Estimated by a model fitted to DFT

* HfMo2(111) on hexagonal BN(0001): estimated r2SCAN+rVV10 (remark: this method failed a lab check: work of separation) work of interfacial separation 0.9 J/m^2
* RuAl(110) bonded to Si-terminated Mo5Si3(110): estimated r2SCAN+rVV10 (remark: this method has passed no lab check, and failed one on pairs that react) work of separation (WoS) 3.96 J/m^2
* Fm-3m Pd(100) on P4/mmm K2PtCl4(001): estimated r2SCAN+rVV10 (remark: this method failed a lab check: work of separation) work of interfacial separation 0.28 J/m^2
* Im-3m Cr(100) on R-3m Bi2Te3(0001): estimated r2SCAN+rVV10 (remark: this method failed a lab check: work of separation) work of interfacial separation 1.56 J/m^2
* P63/mmc CuScO2(10-10) on P-3m1 Ho2O2Se(0001): estimated r2SCAN+rVV10 work of interfacial separation 1.16 J/m^2
* body-centered cubic W(110) on Cu2CdSiTe4(103): estimated r2SCAN+rVV10 (remark: this method failed a lab check: work of separation) work of interfacial separation 2.37 J/m^2
* Nb3Si2(110) on Bi2S3(100): estimated r2SCAN+rVV10 (remark: this method failed a lab check: work of separation) work of interfacial separation 2.41 J/m^2
* R-3m PdCoO2(0001) on Fm-3m ScB12(110): estimated r2SCAN+rVV10 work of interfacial separation 4.86 J/m^2
* ZrSiS(001) on Y3TaO7(100): estimated r2SCAN+rVV10 (remark: this method failed a lab check: work of separation) work of interfacial separation 0.6 J/m^2
* RbLaO2(10-14) on SrSnO3(001): estimated r2SCAN+rVV10 work of interfacial separation 0.79 J/m^2
* P43212 Cu2S(102) on P-3m1 MgBr2(0001): estimated r2SCAN+rVV10 work of interfacial separation 0.23 J/m^2
* Fddd RuGa2(010) on P-3m1 CaMg2Bi2(10-11): estimated r2SCAN+rVV10 work of interfacial separation 1.36 J/m^2
* PdSe2(001) on Ag3PO4(100): estimated r2SCAN+rVV10 work of interfacial separation 0.77 J/m^2
* TiAl(101) on Ca-ended CaTiO3(010) (orthorhombic perovskite structure): estimated r2SCAN+rVV10 (remark: this method failed a lab check: a work of adhesion's change between two substrates) work of separation (WoS) 1.11 J/m^2
* PtCoO2(0001) on Sc2C(10-10): estimated r2SCAN+rVV10 work of interfacial separation 4.8 J/m^2
* Fm-3m Rh(111) on R-3m LaCuO2(01-12): estimated r2SCAN+rVV10 (remark: this method failed a lab check: work of separation) work of interfacial separation 1.65 J/m^2